Properties predicted by machine learning:

According to ML-HSE06 + SOC, the interface of AlSb with GaP, pseudomorphic on GaSb(110) (remark: this method failed a lab check) has an electron barrier from the first layer into the second of -1.11 eV.
At the ML-HSE06 + SOC level, the interface of AlGaSb (31.25% Al) with In₀.₉₃₇₅Al₀.₀₆₂₅As₀.₅₆₂₅Sb₀.₄₃₇₅, pseudomorphic on Al₀.₁₂₅Ga₀.₈₇₅As₀.₇₅Sb₀.₂₅(001) (remark: this method failed a lab check) shows an electron barrier from the first layer into the second of -0.61 eV.
At the ML-HSE06 + SOC level, the interface of GaSb with In₀.₂₅Al₀.₆₂₅Ga₀.₁₂₅Sb, pseudomorphic on In₀.₈₇₅Al₀.₁₂₅As(001) (remark: this method failed a lab check) shows an electron barrier from the first layer into the second of 0.24 eV.
At the ML-HSE06 + SOC level, the interface of AlP with GaPSb (18.75% Sb), pseudomorphic on In₀.₁₂₅Al₀.₈₇₅As(001) (remark: this method failed a lab check) shows an electron barrier from the first layer into the second of 0.45 eV.
At the ML-HSE06 + SOC level, the interface of InGaP (25% In) with AlGaAs (62.5% Al), pseudomorphic on Ge(110) (remark: this method failed a lab check) shows an electron barrier from the first layer into the second of 0.08 eV.
According to ML-HSE06 + SOC, the interface of InGaP (50% In) with In₀.₄₃₇₅Al₀.₂₅Ga₀.₃₁₂₅P, pseudomorphic on InP(001) (remark: this method failed a lab check) has an electron barrier from the first layer into the second of 0.18 eV.
According to ML-HSE06 + SOC, the interface of GaSb with GaAsSb (37.5% Sb), pseudomorphic on InP(001) (remark: this method failed a lab check) has an electron barrier from the first layer into the second of -0.50 eV.
According to ML-HSE06 + SOC, the interface of SiGe (93.75% Ge) with AlGaAs (87.5% Al), pseudomorphic on In₀.₂₅Ga₀.₇₅As(110) (remark: this method failed a lab check) has an electron barrier from the first layer into the second of 0.44 eV.